ML-HSE predicts that NiAuIn2 intermetallic [No. 164] has a predicted band gap of 0.00 eV.